# Values estimated by a neural network for known or invented materials (not calculations)

lutetium gallium garnet [Ia-3d] by ML-r²SCAN => effective mass of electrons 0.33 m_e